Predictions of a model fitted to DFT for known or invented materials:

Na₆Mg₄O(CO₃)₆ [R3̄, no. 148] by ML-HSE06 -> predicted E_g (with SOC) 6.7 eV
Y₂Sc₄Al₂GaP₉ [P1̄, no. 2] by ML-r2SCAN -> mean LO phonon frequency ω_LO 41 meV
CaBeCr5PdSe10 [I-4m2] by ML-r2SCAN -> vibrational energy at 0 K 34 meV atom⁻¹
Hg0.4375Zn0.5625Te/Cd0.25Mg0.75Te on ZnTe(110) by ML-HSE06 + spin-orbit coupling -> predicted energy gap of Hg₀.₄₃₇₅Zn₀.₅₆₂₅Te 0.9 eV
SiNi₂Cu₃ [P6/mmm, no. 191] by ML-r2SCAN -> RMS Fermi velocity 5.4 ×10⁵ m/s
TiB₃O₆ [C2/m, no. 12] by ML-HSE06 -> predicted E_g (with SOC) 3.1 eV
Ta₃SiAs₃O₁₇ [Cmc2₁, no. 36] by ML-r2SCAN -> piezoelectric coefficient d_33 maximized over crystal orientation 3 pC/N
CaIn₂As₂ [P6₃/mmc, no. 194] by ML-r²SCAN shifted to the HSE06 gap -> predicted absorption onset energy minus bandgap 0.25 eV